# Approximate values from a learned model

Compound, Symmetry, Functional, Density [g/cm³]
B₃SbAu₂, "P2/c, monoclinic", ML-r2SCAN meta-GGA, 10
YBP₂, "I4̄2d, tetragonal", ML-HSE06+D3, 4.1
Hf2RuSn, P4/mmm, ML-r2SCAN meta-GGA, 12
Ta₂TiCo₃, "Imma, orthorhombic", ML-r2SCAN meta-GGA, 12